# Learned estimates of DFT results for known or invented materials (not calculations)

sodium niobate (space group I4/m) by an ML model of an optimally tuned hybrid with spin-orbit coupling → predicted band-gap energy 6.58 eV
Br3RbZn (space group C2/c) by ML-DFT-HSE06 → predicted band-gap energy 4.63 eV
Gd2SBr2 (space group R-3m) by ML-DFT-HSE06 → predicted band-gap energy 0.00 eV
F8O2SrV2 (space group P622) by ML-DFT-HSE06 → predicted band-gap energy 5.61 eV
O48Pd8Rb8TeW7 (space group R-3m) by ML-DFT-HSE06 → predicted band-gap energy 2.01 eV
Ra(OH)Zn·4H2O (space group P-1) by ML-DFT-HSE06 → predicted band-gap energy 5.31 eV
Hf2MoN4 (space group P63/m) by ML-DFT-HSE06 → predicted band-gap energy 0.45 eV
DyHSe2 (space group I41md) by ML-DFT-HSE06 (remark: 4f levels left out) → predicted band-gap energy 2.15 eV
aluminum monotelluride (space group C2/m) by ML-HSE06+D3 → predicted band-gap energy 1.93 eV
BrF2HgRb (space group Cmm2) by ML-DFT-HSE06 → predicted band-gap energy 2.83 eV
Au2Mg5Zn (space group I4/mmm) by ML-DFT-HSE06 → predicted band-gap energy 0.00 eV
BiGeSbTe4 (space group P1) by ML-DFT-HSE06 → predicted band-gap energy 0.54 eV
Ag2GeSe2S (space group Cmc21) by ML-DD-RSH-CAM with spin-orbit coupling → predicted band-gap energy 1.45 eV
LaO8PuUY (space group Pmmm) by ML-DFT-HSE06 → predicted band-gap energy 2.40 eV
F48NbS8Sn3 (space group P-1) by ML-DFT-HSE06 → predicted band-gap energy 2.21 eV
In2KN3Na2PRb3 (space group Ibam) by ML-DFT-HSE06 → predicted band-gap energy 1.44 eV
Dy3NSe3 (space group P21/c) by ML-DFT-HSE06 (remark: 4f levels left out) → predicted band-gap energy 2.60 eV
Br6Cl6Cr3In3PbRb (space group R-3m) by ML-DFT-HSE06 → predicted band-gap energy 1.45 eV
Ga3La6NaTe14 (space group P3) by ML-DFT-HSE06 → predicted band-gap energy 1.55 eV
BBe2CuS4 (space group Pnma) by ML-DFT-HSE06 → predicted band-gap energy 3.36 eV
Mg2N4PaSc (space group P2/m) by ML-DFT-HSE06 → predicted band-gap energy 2.62 eV
HO2SrY (space group P4/mmm) by ML-DFT-HSE06 → predicted band-gap energy 4.00 eV
Ag3Lu2Nb9O51P12 (space group P312) by ML-GW (G0W0 from HSE06) → predicted band-gap energy 2.41 eV
CNiRbS4Sb (space group P-1) by ML-DD-r²SCANH with spin-orbit coupling → predicted band-gap energy 2.53 eV